Properties predicted by machine learning for materials that may not exist.

crystal & space group & case & theory & remark & result \\
\hline
amorphous Sn–P–O (23.6 at.% Sn, 8.3 at.% P and 68.1 at.% O) & - & - & ML-r2SCAN+rVV10 & a learned potential made the glass & density 5.36 g/cm³ \\
AuHf deposited on a-SiO$_{2}$ & - & - & ML-DFT (r2SCAN) & a learned potential made the glass & unrelaxed work of separation 1.50 J/m² \\
Ca$_{2}$PtSnO$_{6}$ & P2$_{1}$/c & hydrogen interstitial & ML-hybrid DFT (HSE06) & further charges may be stable & transition level above valence band (+1/0) 2.15 eV \\
largely disordered Lu deposited on a-ZrO$_{2}$ & - & - & ML-DFT (r2SCAN) & a learned potential made the glass & unrelaxed work of separation 5.52 J/m² \\
amorphous Fe81La19 oxide & - & - & ML-r2SCAN+rVV10 & a learned potential made the glass & Young's modulus 93 GPa \\
β-Al0.5In0.25Ga1.25O3/β-Al1.25In0.5Ga0.25O3 on β-AlIn0.25Ga0.75O3(−201) & - & - & an ML model of a dielectric-dependent hybrid + spin-orbit coupling & this method failed a lab check & electron barrier from the first layer into the second 0.36 eV \\
TaNi$_{2}$/Si (111) interface, with interfacial Bi & - & - & ML-r2SCAN with HSE06 band edges & this method failed a lab check & electron barrier 0.43 eV \\
Li$_{6}$BaCd$_{2}$O$_{6}$ & R$\bar{3}$ & - & ML-hybrid DFT (HSE06) & - & electronic permittivity 3.56 \\
amorphous Hf–Zr–Si–Ge–O (26.7 at.% Hf, 4 at.% Zr, 1.3 at.% Si, 1.3 at.% Ge and 66.7 at.% O) & - & - & ML-r2SCAN+rVV10 & a learned potential made the glass & density 8.55 g/cm³ \\
KCPH5 & P21/c & - & ML-HSE06+D3 & - & estimated band gap 3.79 eV \\
NbIr on Si(111) & - & - & ML-DFT (r2SCAN) & - & interface energy -0.05 J/m² \\
HfSc2Ti3SnOs & Fm-3m & - & ML-r2SCAN+rVV10 & - & estimated band gap 0.00 eV \\
Sc$_{3}$NbN$_{4}$ (1 0 0) surface & Cmmm & - & ML-DFT (r2SCAN) & - & work function 2.21 eV \\
ScAl3 on CdZnTe2(110) & - & - & ML-DFT (r2SCAN) & - & interface energy 0.62 J/m² \\
CrLuSbO$_{6}$ & Cc & - & ML-r2SCAN+U & - & hole mass 5.9 m_e \\
K$_{2}$Te (111) [Fm$\bar{3}$m] with a Cr$_{3}$C (011) [Pnma] overlayer & - & - & ML-r2SCAN+rVV10 with HSE06 band edges & this method failed a lab check & electron barrier 0.13 eV \\